compound, method, n-type Schottky barrier height [eV]
Co(0001) on SrMoO4(112) (scheelite structure), ML-r2SCAN+rVV10 with HSE06 band edges, 1.0
orthorhombic perovskite-structured YAlO3 (100) with a Mg (0001) overlayer, ML-r2SCAN+rVV10 with HSE06 band edges, 2.4
Ni(001) on SrO(110) (rock salt structure), ML-r2SCAN+rVV10 with HSE06 band edges, 1.7
ZrO2 (−111) (baddeleyite type) with a CuAu (101) overlayer, ML-r2SCAN+rVV10 with HSE06 band edges, 1.7